Surrogate-model predictions for real and hypothetical materials

Calculations on NbInSi4 (Cm) with ML-DFT (r2SCAN) yield a plasma frequency ω_p of 3.01 eV.
With ML-r2SCAN, from the Fermi surface, we obtain for Al4Cu (#65) an average plasma frequency of 8.61 eV.
Calculations on Mg4Te4Rh3Au (Pnma) with ML-DFT (r2SCAN) yield a plasma frequency ω_p of 2.58 eV.
With ML-DFT (r2SCAN), we obtain for Zn2Os2B (#63) a plasma frequency ω_p of 3.89 eV.